| crystal | symmetry | system | method | remark | result |
|---|---|---|---|---|---|
| N4PdRu2 | R-3m | - | ML-DFT-r2SCAN | - | bulk modulus B_0 258 GPa |
| VSc gate on a-Al2O3 | - | - | ML-DFT-r2SCAN | a learned potential made the glass | work of adhesion W_ad for rigid separation 4.06 J/m^2 |
| LaU3TaS3O22 | Pm | - | ML-r2SCAN+rVV10 | - | formation energy from the elements -2.58 eV atom⁻¹ |
| Ba6O18SrY6Zr | R-3 | Rh at the Y position, in the growth that favours it most | ML-r2SCAN with HSE06 band edges | further charges may be stable | defect formation energy at mid-gap 0.96 eV |
| PtCoO2 (01-12) deposited on MgAs4 (101) | - | - | ML-r2SCAN+rVV10 with HSE06 band edges | this method failed a lab check | Schottky barrier height for electrons 0.79 eV |
| Pb3(VO4)2 | R-3m | - | ML-DFT-r2SCAN | - | clamped-ion permittivity ε_∞ computed with the r2SCAN functional 5.22 |
| palladium bismuth selenide Pd6BiSe | R-3m | - | ML-DFT-HSE06 | - | estimated E_g 0.00 eV |
| thorium iridium silicide ThIrSi | I4_1md | (112) face | ML-DFT-r2SCAN | - | vacuum work function 3.77 eV |
| BaSnxTi1−xO3 (x = 0.25)/PbSnO3 heterojunction, pseudomorphic on KSbO3(001) | - | - | an ML model of a dielectric-dependent hybrid with spin–orbit coupling | this method failed a lab check | electron barrier from BaSn0.25Ti0.75O3 into PbSnO3 0.22 eV |
| LaScAs2 | I4cm | (101) surface | ML-r2SCAN+rVV10 | - | vacuum work function 3.66 eV |
| VNi3 (101)/InSe (0001) (P6_3/mmc) junction, fit 2 | - | - | ML-r2SCAN+rVV10 | this method failed a lab check | work of separation W_sep 2.03 J/m^2 |
| calcium cobalt carbide CaCo3C | Pm-3m | (111) face | ML-DFT-r2SCAN | - | surface formation energy 1.65 J/m^2 |
| glassy Si20.2B16Al1.9O50.7N11.1 | - | - | ML-DFT-r2SCAN | a learned potential made the glass | static relative permittivity 4.25 |
| solid solution of gold in copper at a temperature of 850 K | - | - | ML-DFT-r2SCAN | - | grain boundary segregation free energy -0.32 eV |
| Au (111) deposited on Sr2SnS4 (010) | - | - | ML-r2SCAN+rVV10 with HSE06 band edges | this method failed a lab check | Schottky barrier height for electrons 1.94 eV |
| glassy germanium-arsenic-antimony-tellurium (12 at.% Ge, 22 at.% As, 3 at.% Sb and 63 at.% Te) | - | - | ML-r2SCAN+rVV10 | a learned potential made the glass | formation energy relative to the pure elements 0.09 eV atom⁻¹ |
| HfIn2 intermetallic | I4/mmm | (112) face | ML-DFT-r2SCAN | - | surface formation energy 1.01 J/m^2 |
| cobalt copper nickel germanide Co4Cu3Ni2Ge9 | Cmmm | - | ML-DFT-r2SCAN | - | bulk modulus B_0 148 GPa |
| Pb3Bi on amorphous ZrO2 with 2 O/nm² between them | - | - | ML-DFT-r2SCAN | a learned potential made the glass; this method failed a lab check | WF_eff 4.46 eV |
| InxGa1−xSb (x = 0.5)/InP heterojunction, pseudomorphic on In0.125Al0.875Sb(001) | - | - | ML-HSE06 with spin–orbit coupling | this method failed a lab check | electron barrier from In0.5Ga0.5Sb into InP -0.32 eV |
| Co2AgLiTe2 | I4mm | - | ML-r2SCAN+rVV10 | - | estimated E_g 0.00 eV |
| Cu2GeS4Sr | C2 | - | ML-DFT-r2SCAN | - | hole eff. mass 0.76 m₀ |
| strontium indium niobium oxide SrInNbO5 | C2/c | antisite Nb on the Sr sublattice, in the growth that favours it most | ML-r2SCAN with HSE06 band edges | further charges may be stable | defect formation energy at mid-gap 0.11 eV |
| Pt (100)/NiTiO3 (10-11) junction | - | - | ML-r2SCAN+rVV10 | this method failed a lab check | work of separation W_sep 1.64 J/m^2 |